# Machine-learning estimates for known or invented materials (not first-principles results)

crystal & symmetry & case & theory & remark & result \\
\hline
NaLi4Sc6Ni4Sn3S10(0 0 1) slab & P-42m & - & ML-r2SCAN meta-GGA & - & vacuum work function 2.78 eV \\
Al2TiO5 & Cmcm & H_{i} center & ML-DD-RSH-CAM & further charges may be stable & acceptor ionization energy (1-/0) 5.56 eV \\
melt-quenched amorphous Al14As11Te75 & - & - & an ML model of a learned potential & - & density 5.30 g/cm^3 \\
titanium trialuminide/AlGaN2 (10-10) interface & - & - & ML-r2SCAN with HSE06 band edges & this method failed a lab check & barrier height ΦBn 1.39 eV \\
YPdMg(0001) slab & R-3m & - & ML-r2SCAN meta-GGA & - & surface energy γ 1.01 J/m^2 \\
largely disordered Y3Mo on amorphous Al2O3 with 4.5 O/nm² between them & - & - & ML-r2SCAN meta-GGA & a learned potential made the glass; this method failed a lab check & EWF 3.15 eV \\
La2IrZn3 & Cm & Ir and Zn on each other's sites, charge: 0 & ML-r2SCAN meta-GGA & - & formation energy of a close antisite pair 0.40 eV \\
melt-quenched amorphous (B2O3)0.52(Bi2O3)0.48 & - & - & ML-r2SCAN meta-GGA & a learned potential made the glass & total dielectric constant (electronic + ionic) 16.0 \\
RbUSbO6 & P41 & - & ML-r2SCAN meta-GGA & without LO-TO splitting & highest optical phonon frequency at Γ 853 cm-1 \\
YZr2Zn6 & P6/mmm & - & ML-r2SCAN meta-GGA & - & Drude plasma energy ħΩ_p 4.03 eV \\
melt-quenched amorphous 60Ga2O3·40SnO2 & - & - & ML-r2SCAN+rVV10 & a learned potential made the glass & Young's modulus 127 GPa \\
SrZrO3/PbHfO3 on PbSnO3(001) & - & - & an ML model of a dielectric-dependent hybrid + spin-orbit coupling & this method failed a lab check & VBO (SrZrO3 relative to PbHfO3) -1.31 eV \\
PdSeS bilayer & - & - & ML-r2SCAN+rVV10 & this method failed a lab check & work of separation W_sep 0.413 J/m^2 \\
zirconium silicon selenide contact to monolayer lead iodide & - & - & ML-r2SCAN+rVV10 & - & ideal work of separation (unrelaxed) 0.21 J/m^2 \\
TiSi6Co5(0 1 0) slab & Cmmm & - & ML-r2SCAN meta-GGA & - & surface energy γ 1.57 J/m^2 \\
amorphous Ti0.8Ca0.2O1.8 on GaN & - & - & ML-r2SCAN with hybrid band edges & a learned potential made the glass; this method failed a lab check & CBO (Ti0.8Ca0.2O1.8 relative to GaN) 0.86 eV \\
BiTaW4O16 & Pma2 & - & ML-r2SCAN meta-GGA & - & formation energy per atom -2.31 eV/atom \\
NaTlSrF6 & P-31c & - & ML-r2SCAN meta-GGA & without LO-TO splitting & highest optical phonon frequency at Γ 461 cm-1 \\
Cs4In2S5 & P-1 & - & ML-HSE06 hybrid DFT & - & predicted VBM–CBM gap 3.34 eV \\
Ga3CCl2F3 & P-3m1 & - & ML-HSE06 hybrid DFT & - & predicted VBM–CBM gap 3.88 eV \\
strontium pyroniobate (010) grown on scandium tantalate (010) & - & - & ML-r2SCAN+rVV10 & this method failed a lab check & W_sep 1.07 J/m^2 \\
In5Pt(0 1 0) slab & Cmmm & - & ML-RPBE & - & hydrogen adsorption energy calculated with the RPBE functional 0.46 eV \\
MgNbGe(1 1 0) slab & P4/nmm & - & ML-r2SCAN meta-GGA & - & E_ads(Cl) from r2SCAN -2.40 eV \\
a-Ta59Hf41 & - & - & ML-r2SCAN meta-GGA & a learned potential made the glass; the modulus is about 15% above a fully relaxed glass's & Young's modulus 109 GPa \\
Zn3Mo/a-HfO2 & - & - & ML-r2SCAN meta-GGA & a learned potential made the glass & work of separation W_sep without relaxation 1.09 J/m^2 \\
Sn & I41/amd & dilute Fe solute & ML-r2SCAN meta-GGA & - & heat of solution with respect to the pure elemental solute 1.41 eV \\
melt-quenched amorphous Sn73H27 (1.891 g/cm3) & - & - & ML-r2SCAN meta-GGA & a learned potential made the glass & total dielectric constant (electronic + ionic) 19.6 \\
La2Ir2In & Immm & - & ML-r2SCAN meta-GGA & - & formation energy per atom -0.76 eV/atom \\
YAu4Sn3Te8(01-12) slab & R-3m & - & ML-r2SCAN meta-GGA & - & surface energy γ 0.25 J/m^2 \\
SrMg2Pd & Cmcm & - & ML-r2SCAN+rVV10 & - & modulus of rigidity (G) 19.7 GPa \\
potassium tantalate/lanthanum scandate, strained to SrZr0.5Sn0.5O3 (001) & - & - & an ML model of a dielectric-dependent hybrid + spin-orbit coupling & this method failed a lab check & CBO (LaScO3 relative to KTaO3) 2.46 eV \\
I41/amd LuPO4(100) on R-3m B6O(10-11) & - & - & ML-r2SCAN+rVV10 & this method failed a lab check & W_sep 1.65 J/m^2 \\